Calculated results with some random noise added

At the approximate HSE06 level, a complex of a Sc_Hf substitution and Sc at a Hf site in polar orthorhombic HfO2 shows a binding energy (positive if they attract) (Sc_Hf(0) + Sc_Hf(0) → Sc_Hf–Sc_Hf(0)) of 0.68 eV.